- NbIr2 intermetallic (I4_1/amd, #141), (112) surface: ML-r²SCAN vacuum work function 4.51 eV
- La4Gd4GeO13 (I2_12_12_1, #24), (012) surface: ML-r²SCAN+rVV10 surface energy σ 1.12 J m-2
- InGaP (In fraction 0.5)–Al0.25Ga0.75As0.375P0.625 heterointerface (substrate: AlAs0.4375P0.5625(001)): ML-HSE06 + SOC (remark: this method failed a lab check) VBO (In0.5Ga0.5P − Al0.25Ga0.75As0.375P0.625) 0.01 eV
- lanthanum rhodium iridium arsenide La3RhIr2As3 (R-3m, #166): ML-r²SCAN E_form -1.14 eV per atom
- zinc aluminum sulfide (Pm, #6): ML-r²SCAN (remark: without LO-TO splitting) highest Γ-point phonon frequency 511 1/cm
- rubidium lithium lead oxide Rb2Li14Pb3O14 (Immm, #71), O vacancy (VO): ML-HSE06 (remark: further charges may be stable) donor level (+1/0) above E_v 1.91 eV
- scandium trialuminide (111)/Ti-terminated calcium titanate (010) interface: ML-r²SCAN+rVV10 (remark: this method failed a lab check) reversible work per unit area to separate the interface into two free surfaces 1.47 J m-2
- CaCl2·H2O (Pnma, #62): ML-r²SCAN+rVV10 predicted VBM–CBM gap 5.99 eV
- niobium(110)/B-terminated ditantalum boride (001) interface: ML-r²SCAN+rVV10 (remark: this method failed a lab check) reversible work per unit area to separate the interface into two free surfaces 5.17 J m-2
- Tl(0001) on BaWO4(101) (scheelite structure): ML-r²SCAN+rVV10 (remark: this method failed a lab check) reversible work per unit area to separate the interface into two free surfaces 0.36 J m-2
- Zr10FeGe9N20 (I-4): ML-r²SCAN E_form -0.95 eV per atom
- Ba2TeO5 (P212121): ML-DD-RSH-CAM with spin-orbit coupling predicted VBM–CBM gap 6.05 eV
- Sr2SiSn3B4O16 (Pnma, #62): ML-r²SCANh E_form -2.57 eV per atom
- amorphous Se96Te4: ML-r²SCAN+rVV10 (remark: a learned potential made the glass) Young's modulus 11.7 GPa
- antimony(0001)/Hf-terminated strontium hafnate (101) interface: ML-r²SCAN+rVV10 (remark: this method failed a lab check) reversible work per unit area to separate the interface into two free surfaces 0.44 J m-2
- Bi4O4Se3 (Cm, #8): ML-r²SCAN+rVV10 E_form -0.95 eV per atom